Values estimated by a neural network for known or invented materials

Tl-doped hcp-Co at 700 K | ML-DFT (r2SCAN) | free energy of segregation to grain boundaries -0.82 eV
Mn in Rh at 450 K | ML-DFT (r2SCAN) | free energy of segregation to grain boundaries -0.14 eV
iodine in copper at 400 K | ML-DFT (r2SCAN) | free energy of segregation to grain boundaries -1.32 eV
Zr in Co at 850 K | ML-DFT (r2SCAN) | free energy of segregation to grain boundaries -0.97 eV
niobium in tungsten at 650 K | ML-DFT (r2SCAN) | free energy of segregation to grain boundaries -0.32 eV
Ge in Co at 500 K | ML-DFT (r2SCAN) | free energy of segregation to grain boundaries -0.33 eV
hydrogen in nickel at 750 K | ML-DFT (r2SCAN) | free energy of segregation to grain boundaries -0.27 eV
potassium in silver at 600 K | ML-DFT (r2SCAN) | free energy of segregation to grain boundaries -0.82 eV
In in Au at 600 K | ML-DFT (r2SCAN) | free energy of segregation to grain boundaries -0.25 eV
germanium in copper at 550 K | ML-DFT (r2SCAN) | free energy of segregation to grain boundaries -0.39 eV
Sn-doped hcp-Co at 850 K | ML-DFT (r2SCAN) | free energy of segregation to grain boundaries -0.55 eV
niobium in platinum at 850 K | ML-DFT (r2SCAN) | free energy of segregation to grain boundaries -0.05 eV